Estimates, from a fitted model

Table. ML-estimated band gap [eV].
Bi1.8Sb0.2TeSe2 is 0.23
P2Bi4O11 is 3.33
Eu0.459Sr0.081Co4Sb12 is 0.19
Sr3Bi(AsO4)3 is 3.55
SrZr2O6 is 4.52
InClWO4 is 3.96
WS0.03Se1.97 is 1.59
ZnIn2S3.68Te0.32 is 2.43
ZnW0.75Mo0.25O4 is 3.35
PrSc3S6 is 1.80
Ba3Au2(TaS4)4 is 1.39
SrCrF is 1.07
Cd12Si17(Co4O29)2 is 3.33
Ce0.18In0.82P3O9 is 5.53
SbS is 1.29
CsP3O8 is 7.58